Output of a DFT surrogate (not first-principles results):

ML-GGA-PBEsol run on AlTiNS2 (P-6m2, no. 187) finished: shear modulus = 30.9 GPa